Q: What does ML-r²SCAN give for Pd7NiCo8TiTa7 [P3m1, #156]?
A: The reflectivity (450 nm) is 54.7 %.

Q: What does ML-r²SCAN give for Au9Sn4CrZn4Ba6 [Cmmm, #65]?
A: The reflectivity (450 nm) is 48.0 %.

Q: What does ML-r²SCAN give for Ca2Cu3Al [P63/mmc]?
A: The reflectivity (450 nm) is 61.0 %.

Task: estimate the ML-r²SCAN result for MoRh9Al2 [P4/mmm].
Answer: reflectivity (450 nm) 68.5 %

Q: What does ML-r²SCAN give for ordered Ba0.75Ca2.25Y2Zn4 [R-3m, #166]?
A: The reflectivity (450 nm) is 51.4 %.

Task: estimate the ML-r²SCAN result for Ca2Ge3 [Cmcm, #63].
Answer: reflectivity (450 nm) 42.9 %

Task: estimate the ML-r²SCAN result for W3Y2Si3 [Amm2, #38].
Answer: reflectivity (450 nm) 48.9 %

Q: What does ML-r²SCAN give for GaIr3Sc4 [P4/mmm, #123]?
A: The reflectivity (450 nm) is 33.5 %.